Approximate values: calculated results with some random noise added.

For Sn substituting for Si in plane 4 (site 1, 4 Si neighbors) at the a-Mo₀.₃₃Si₀.₆₇/Si interface, sample 2, the segregation energy from the bulk expected from approximate r²SCAN (VASP, unrelaxed, k points: 2, spin orbit: False) is about -0.02 eV.
Question: For Sn substituting for Si in plane 4 (site 1, 4 Si neighbors) at the a-Zr₀.₅₀Si₀.₅₀/Si interface, sample 2, what is the segregation energy from the bulk in approximate r²SCAN (Ansatz, on VASP's structure, spin orbit: False)? Answer: about -0.10 eV.
According to approximate r²SCAN (VASP, relaxed), the segregation energy from the bulk for P for Ge in the film (site 6, with 5 Ti, 1 Ge and 1 Si as neighbours) at a contact of amorphous Ti0.50(Si,Ge)0.50 on Si0.5Ge0.5, wide sample 4 equals about -1.25 eV.
For B for Si in plane 2 (site 2, with 4 Si as neighbours) at a contact of amorphous Ni0.50Si0.50 on Si, sample 4, the segregation energy from the bulk expected from approximate r²SCAN (VASP, relaxed) is -0.04 eV.
Estimated segregation energy from the bulk for P for Si in plane 3 (site 2, with 2 Ge and 2 Si as neighbours) at a contact of amorphous Ti0.50(Si,Ge)0.50 on Si0.5Ge0.5, sample 12 (approximate HSE06 (VASP, unrelaxed)): about -0.59 eV.
The approximate r²SCAN (Ansatz, on VASP's structure, spin orbit: False) number for the segregation energy from the bulk of Sn substituting for Si in plane 4 (site 1, 4 Si neighbors) at the a-Hf₀.₅₀Si₀.₅₀/Si interface, sample 2 is 0.2 eV.
If you need the segregation energy from the bulk for the in-film Ga-on-Si substitution with 4 Ti and 3 Si neighbours at the a-Ti₀.₅₀Si₀.₅₀-on-Si contact (site 10, wide sample 10), approximate HSE06+SOC gives about -1.1 eV.
